Surrogate-model predictions

bulk hexagonal BN, nearest-neighbor pair of interstitial Co and a V_N vacancy | surrogate HSE06 (remark: shallow levels aren't counted) | (+1/0) level measured from the valence band maximum: 3.25 eV
monoclinic ZrO2, extra H atom between lattice sites directly beside substitutional Li on the Zr site | ML-estimated HSE06 (remark: shallow levels aren't counted) | 0/-2 level relative to the VBM: 1.5 eV
bixbyite In2O3, Al_In-Sr_In pair | ML-estimated HSE06 (remark: shallow levels aren't counted) | +1/0 charge-state transition energy above the VBM: 0.51 eV
4H-SiC, Pd-on-Si substitution as a nearest neighbour of Be at a site normally held by Si | ML-estimated HSE06 (remark: shallow levels aren't counted) | energy of the 0/-1 transition above the valence band top: 0.7 eV